Estimates, from a fitted model

ML-estimated melting temperature [K]
Ce2AgH3O5: 1242
Cs₂SeI₆: 714
Sc₂Ni₇ intermetallic: 1559
nickel zinc oxide (Ni₀.₁₆Zn₀.₈₄O): 1946
indium(III) chloride: 681
Zn0.8Mn0.2Te: 1312
chromium hexafluoride: 259
lithium tin molybdenum selenide (Li₆SnMoSe₈): 906